| Crystal | Method | Shortest interatomic distance across the interface [Å] |
|---|---|---|
| P63/mmc MoSe2(0001) on Cmcm YGe(111) | ML-r2SCAN+rVV10 | 2.85 |
| Pm-3m TmTl(100) on P4/nmm LaOBr(001) | ML-r2SCAN+rVV10 | 2.84 |
| monoclinic NbSe3(001) on top of fcc Cu(111), coincidence cell 2 | ML-r2SCAN+rVV10 | 2.33 |
| tetragonal ThOTe(001) on top of orthorhombic Sr2In2O5(100) | ML-r2SCAN+rVV10 | 2.21 |
| tetragonal ZrS(001) on top of hexagonal MoC(10-10) | ML-r2SCAN+rVV10 | 2.17 |
| B2 ThTe(100) on top of monoclinic HfZrO4(10-2) [ferroelectric hafnia (210)] | ML-r2SCAN+rVV10 | 2.26 |
| cubic Sc3InN(110) on top of hexagonal Si3N4(10-10), coincidence cell 3 | ML-r2SCAN+rVV10 | 2.07 |
| B2 PrCd(111) on top of orthorhombic Te2SO7(110) | ML-r2SCAN+rVV10 | 2.23 |
| orthorhombic Ag2SO4(001) on top of monoclinic Ba2Bi2O5(10-1) | ML-r2SCAN+rVV10 | 2.23 |
| hexagonal Ta3AlC2(0001) on top of orthorhombic Sr2SnS4(010) | ML-r2SCAN+rVV10 | 2.44 |
| rhombohedral KDyS2(0001) on top of M'-type GdTaO4(001), coincidence cell 2 | ML-r2SCAN+rVV10 | 2.84 |
| orthorhombic YSi(111) on top of Chevrel-phase Mo3Te4(10-11) | ML-r2SCAN+rVV10 | 2.59 |